# Values estimated by a neural network for real and hypothetical materials (not calculations)

Compound & Symmetry & System & Method & Remark & Result \\
\hline
Re(0001)/PbWO$_4$(001) interface & - & - & ML-r2SCAN+rVV10 & this method failed a lab check & work of separation 1.1 J/m² \\
melt-quenched amorphous Se$_{79}$Si$_{16}$Ga$_5$ & - & - & ML-r2SCAN+D3 & a learned potential made the glass & formation energy -0.2 eV/atom \\
In (10$\bar{1}$1) & R$\bar{3}$m, #166 & - & ML-r2SCAN+rVV10 & - & work function 4.0 eV \\
single-layer Bi$_2$Te$_3$/Au(100) interface & - & - & ML-r2SCAN+rVV10 & - & unrelaxed work of separation 0.9 J/m² \\
Mg(0001) on MoO3(100) (molybdite structure) & - & - & ML-r2SCAN+rVV10 with HSE06 band edges & - & electron barrier 0.3 eV \\
NiIn$_4$Zn$_2$O$_9$ & C2, #5 & - & ML-r2SCAN+rVV10 & - & predicted band gap 0.8 eV \\
single-layer ZrNCl/Hf(10$\bar{1}$0) interface & - & - & ML-r2SCAN+rVV10 with HSE06 band edges & this method failed a lab check & electron barrier -0.2 eV \\
melt-quenched amorphous SiO$_2$-La$_2$O$_3$-Y$_2$O$_3$-Al$_2$O$_3$ (molar ratio 68.4:13.2:11.2:7.2) & - & - & ML-r2SCAN+rVV10 & a learned potential made the glass & Young's modulus 82 GPa \\
tetragonal TmTl$_2$NiB$_2$SbO$_8$ & No. 91 & - & ML-r2SCAN+rVV10 & - & energy of formation -2.1 eV per atom \\
LiOH(001) with a Cs(100) overlayer & - & - & ML-r2SCAN+rVV10 with HSE06 band edges & this method failed a lab check & electron barrier 0.8 eV \\
melt-quenched amorphous Hf$_{0.56}$Zr$_{0.32}$Al$_{0.12}$O$_{0.78}$N$_{0.78}$ & - & - & ML-r2SCAN+rVV10 & a learned potential made the glass & density 8.0 g/cm³ \\
Cd$_2$Zr$_4$O (041) & C2/m, #12 & - & ML-DFT-r2SCAN & - & work function 3.8 eV \\
AgAsO3 & C2/c & at 300 K & ML-DFT-r2SCAN & - & isotopically pure lattice thermal conductivity 0.9 W/(m K) \\
HfGe$_2$Ir$_2$ & F$\bar{4}$3m, #216 & - & ML-DFT-r2SCAN & - & shear modulus 34 GPa \\
Co$_2$Fe$_2$Ca$_2$SiO$_9$ & P4/mmm, #123 & - & ML-r2SCANh & - & electronic permittivity 4.2 \\
NiLu$_2$O$_4$ & P2$_1$/c, #14 & - & ML-DFT-HSE06 & - & static permittivity 15 \\
Pmmn TaNi3(001) on I4mm BaSrTi2O6(110) [perovskite (100)] & - & - & ML-r2SCAN+rVV10 & this method failed a lab check & work of separation 2.3 J/m² \\
AuClF & P$\bar{1}$, #2 & - & ML-r2SCAN+U & - & shear modulus 8 GPa \\
C$_{22}$H$_{24}$CuN$_{14}$O$_6$ & P$\bar{1}$, #2 & - & ML-r2SCAN+rVV10 & - & mean electron mass 27 electron masses \\
CrZnDy$_3$S$_7$ & P6$_3$, #173 & - & ML-r2SCAN and HSE06 & - & static permittivity 16 \\
PtBiSr$_2$Ge$_6$ & R$\bar{3}$, #148 & - & ML-DFT-r2SCAN & without LO-TO splitting & top optical phonon 226 cm⁻¹ \\
4H-SiC(0001)–MgAu interface & - & - & ML-r2SCAN with HSE06 band edges & this method failed a lab check & electron barrier 1.4 eV \\
crystalline Ba$_3$ScN$_4$ gate on amorphous HfO$_2$, with 2 O/nm² at the interface & - & - & ML-DFT-r2SCAN & a learned potential made the glass; this method failed a lab check & effective work function 3.6 eV \\
SrCaSn(100)/YFeO$_3$(110) heterojunction & - & - & ML-r2SCAN+rVV10 with HSE06 band edges & - & valence offset (film less substrate) 2.7 eV \\
Sn$_2$GaIn$_5$ (211) & Pbam, #55 & - & ML-DFT-r2SCAN & - & work function 4.0 eV \\
melt-quenched amorphous TeO$_2$-Ta$_2$O$_5$-La$_2$O$_3$ (molar ratio 68.4:27:4.6) & - & - & ML-DFT-r2SCAN & a learned potential made the glass & formation energy -2.2 eV/atom \\
Nb$_2$La$_3$Sb$_5$Te$_2$ (001) & I4/mmm, #139 & - & ML-DFT-r2SCAN & - & surface energy 0.2 J/m² \\
film of TaN(10$\bar{1}$0) (P$\bar{6}$m2) on Nb$_2$B$_3$(010) & - & - & ML-r2SCAN+rVV10 & this method failed a lab check & work of separation 3.7 J/m² \\
Fm-3m DyH2(111) on R-3m YCoO2(01-12) & - & - & ML-r2SCAN+rVV10 with HSE06 band edges & this method failed a lab check; 4f levels left out & electron barrier 0.8 eV \\
melt-quenched amorphous Al$_2$O$_3$-SiO$_2$-P$_2$O$_5$ (molar ratio 32.4:59.2:8.5) & - & - & ML-r2SCAN+rVV10 & a learned potential made the glass & Young's modulus 82 GPa \\
AmCePo$_6$ (100) & Amm2, #38 & - & ML-r2SCAN+rVV10 & - & work function 4.7 eV \\
Sn & Fd$\bar{3}$m, #227 & Mn in dilute solid solution & ML-DFT-r2SCAN & - & heat of solution from its element 1.2 eV \\